About these data: all values are estimated by a machine-learned model of the named method and are neither calculated nor measured. Some random noise has been added.

The predicted impurity-modified work of separation for Rh(001) on TiO₂(110) (rutile type) with S impurities at 9.8e14 cm⁻² between them (remark: this method failed a lab check: a work of adhesion's change between two substrates), using ML-r2SCAN+rVV10, is about 0.50 J/m2.
The ML-r2SCAN+rVV10 prediction for the separation energy per unit area (after relaxation, impurity kept on the side that minimizes the energy) of W(110) on C-terminated ζ-Fe2N-type W₂C(110) with N impurities at 4.4e14 cm⁻² where the two meet (remark: this method has passed no lab check, and failed one on pairs that react) is about 3.3 J/m2.
For reference, the ML-r2SCAN minimum segregation energy (interface minus semiconductor interior, at the most favourable site) for the Ge_Si substitutional defect at the interface that Si(001) forms with Zr₅Pb₃ (remark: an idealized interface) is -0.2 eV.
The short answer is that the ML-HSE06 binding energy (neutral pair from neutral constituents, > 0 is attractive) for a C_Si-N_i pair in zinc blende Si0.5Ge0.5 (F-43m, ordered alloy structure) is about 0.58 eV.
Our ML-r2SCAN estimate of the interface segregation energy for the RhSb (relaxed from COD 9009911)/Si(001) interface with N at an interstitial site (remark: an idealized interface) is about -2.4 eV.
In the case of the dopant-decorated vacancy Al2V in Si-I after capturing interstitial C (remark: all defects neutral), the stepwise interstitial binding energy from ML-HSE06 is about 5.1 eV.
For the NiAl(110)/SrO-terminated cubic perovskite-type SrTiO₃(001) junction incorporating H at a dose of 1.1e15 cm^-2 (remark: not checked against measurements), the relaxed separation energy per unit area at the ML-r2SCAN level of theory is about 0.47 J/m2.
Density functional theory with ML-HSE06 puts the pair binding energy for neutral pair from neutral constituents (positive = bound) for C on Te's site next to interstitial Pd in zinc-blende CdTe (F-43m) at 1.5 eV.
The separation energy per unit area (after relaxation, impurity kept on the side that minimizes the energy) that ML-r2SCAN assigns to an overlayer of Rh(111) on rutile-type OsO₂(101) with Cl impurities at 1.1e15 cm⁻² at the buried interface (remark: not checked against measurements) is 1.1 J/m2.
